Approximate values from a learned model for possibly hypothetical materials (not simulated directly).

1. amorphous indium-germanium-antimony-selenium (20 at.% In, 38 at.% Ge, 15 at.% Sb and 27 at.% Se): ML-r2SCAN+rVV10 (remark: a learned potential made the glass) formation energy relative to the pure elements -0.11 eV/atom
2. Ti4VB2S2 in #187, (50-51) facet: ML-r2SCAN+rVV10 surface energy σ 2.30 J m-2
3. TaMo/amorphous SiO2: ML-r2SCAN meta-GGA (remark: a learned potential made the glass; this method failed a lab check) effective gate work function φm,eff 4.01 eV
4. Ba8Ge2BiO6 in #5: ML-r2SCAN meta-GGA ΔHf -2.17 eV/atom
5. Zr5Cu4 in I4/mmm, (110) surface: ML-r2SCAN meta-GGA surface energy σ 1.76 J m-2
6. Ir4CAl3 in #47: ML-r2SCAN meta-GGA ΔHf -0.59 eV/atom
7. nitrogen in nickel at 600 K: ML-r2SCAN meta-GGA free energy change per solute atom on segregation from the bulk to grain boundaries -0.85 eV
8. CoMn3Al4 in P4/mmm: ML-r2SCAN, quasi-harmonic to first order direction-averaged linear expansion coefficient αL(300 K) computed with the r2SCAN functional 12.6 ×10⁻⁶ K⁻¹
9. lanthanum molybdenum nitride (LaMo7N10) in #6, (103) facet: ML-r2SCAN meta-GGA surface energy σ 1.84 J m-2
10. Sr-Pt-Ni compound Sr7Pt4Ni in #8: ML-r2SCAN meta-GGA ΔHf -0.60 eV/atom
11. Ni-Zn-Ga compound Ni3ZnGa2 in #187: ML-r2SCAN meta-GGA compression modulus 156 GPa
12. Sn2GeSe2S in #13, neutral S vacancy, S-rich limit: ML-r2SCAN+D4 E_form 2.32 eV
13. Mo2CoAl3 in P63/mmc, (0001) surface: ML-r2SCAN meta-GGA workfunction 4.30 eV
14. yttrium vanadium phosphide (YVP2) in #166: ML-r2SCAN meta-GGA ΔHf -1.24 eV/atom
15. amorphous Al oxynitride with 76% N: ML-r2SCAN+rVV10 (remark: a learned potential made the glass) ρ 3.08 g/cm³
16. amorphous ITZO (Zn:In:Sn = 72:16:12): ML-r2SCAN+rVV10 (remark: a learned potential made the glass) formation energy relative to the pure elements -1.62 eV/atom
17. AuGeSeZn6 in #15: ML-HSE06 hybrid DFT estimated band gap Eg 0.00 eV
18. 4H SiC(10-10) on I4/mcm CoSn2(101): ML-r2SCAN+rVV10 (remark: this method failed a lab check) ideal work of separation (W_sep) 2.16 J m-2
19. cadmium in tungsten at 550 K: ML-r2SCAN meta-GGA free energy change per solute atom on segregation from the bulk to grain boundaries -1.46 eV
20. zinc phosphide (ZnP2) in #14: ML-r2SCAN meta-GGA average LTC at 300 K excluding isotope scattering, from r2SCAN Boltzmann transport calculations 19.5 W m-1 K-1
21. actinium erbium beryllium hydride (AcEr3BeH14) in #44: ML-r2SCAN meta-GGA ΔHf -0.59 eV/atom
22. body-centered cubic W, In in dilute solid solution: ML-r2SCAN meta-GGA solution energy referenced to the solute's elemental chemical potential 1.98 eV
23. B3NP2 in #9, Ge incorporated on the P sublattice: ML-r2SCAN+rVV10 with HSE06 band edges (remark: further charges may be stable) acceptor ionization energy (1-/0) 0.25 eV
24. amorphous Hf-Ta-Nb-O (cation ratio Hf:Ta:Nb = 72:17:11): ML-r2SCAN+rVV10 (remark: a learned potential made the glass) formation energy relative to the pure elements -3.50 eV/atom